According to ML-r²SCAN, the (10-10) Ta4AlC3 surface in P63/mmc has an adsorption energy of C by r2SCAN of 1.72 eV.